Learned estimates of DFT results for possibly hypothetical materials (not calculations).

With ML-r2SCAN+rVV10, we obtain for Rh(111) in contact with TiC(001) (remark: this method failed a lab check) a W_sep of 3.74 J m-2.

With ML-r2SCAN+rVV10, we obtain for Sr(111) in contact with corundum-structured Ga2O3(01−12) (remark: this method failed a lab check) a W_sep of 2.12 J m-2.

With ML-r2SCAN+rVV10, we obtain for Au(001) in contact with WSi2(110) (remark: this method failed a lab check) a W_sep of 2.69 J m-2.

With ML-r2SCAN+rVV10, we obtain for CuAu(101) on KBr(001) (rock salt structure) (remark: this method failed a lab check) a W_sep of 0.44 J m-2.

Calculations on Re(0001) in contact with CaCO3(10−14) with ML-r2SCAN+rVV10 (remark: this method failed a lab check) yield a W_sep of 0.81 J m-2.

With ML-r2SCAN+rVV10, we obtain for Al(001) in contact with B-ended MgB2(0001) (remark: this method failed a lab check) a W_sep of 4.08 J m-2.

With ML-r2SCAN+rVV10, we obtain for Sb(0001) in contact with Ni2Si(210) (remark: this method failed a lab check) a W_sep of 1.30 J m-2.

Calculations on Rh(111) in contact with C49-structured TiSi2(111) with ML-r2SCAN+rVV10 (remark: this method failed a lab check) yield a W_sep of 4.64 J m-2.

Calculations on Ni(001) in contact with TiC(001) with ML-r2SCAN+rVV10 (remark: this method failed a lab check) yield a W_sep of 3.61 J m-2.

Calculations on Zn(0001) on NbB(010) (CrB structure) with ML-r2SCAN+rVV10 (remark: this method failed a lab check) yield a W_sep of 3.31 J m-2.

With ML-r2SCAN+rVV10, we obtain for Fe(110) in contact with Sr-ended SrZrO3(101) (remark: this method failed a lab check) a W_sep of 1.33 J m-2.

With ML-r2SCAN+rVV10, we obtain for Zn(0001) in contact with LaInO3(100) (remark: this method failed a lab check) a W_sep of 0.96 J m-2.